## ZnNbF6 (space group P6_3/mmc, #194)
ML-r2SCAN results
G-modulus: 21.7 GPa

## EuCuSSe (space group P4/nmm, #129), (100) face
ML-r2SCAN results
E_vac − EF: 4.85 eV

## film of rhombohedral strontium cyanamide (01-12) on β-MoTe2(001)
ML-r2SCAN+rVV10 results
remark: this method failed a lab check
ideal work of separation: 0.32 J/m2

## Cu2C (space group R-3m, #166)
ML-r2SCAN results
mean linear CTE at room temperature: 11.4 ppm/K

## orthorhombic dinickel silicide (100) contact on orthorhombic barium indate (100)
ML-r2SCAN+rVV10 with HSE06 band edges results
remark: this method failed a lab check
n-SBH: 0.78 eV

## Y2SSe2 (space group Immm), Se on S's site, in the growth that favours it most
ML-r2SCAN+rVV10 with HSE06 band edges results
remark: further charges may be stable
ΔHf (EF = E_VBM + Eg/2): 0.03 eV

## YZr5P6 (space group C2/m, #12)
ML-r2SCAN results
G-modulus: 80 GPa

## Ba5MnSe6 (space group P-3m1, #164)
ML-HSE06 results
optical permittivity ε_opt: 5.14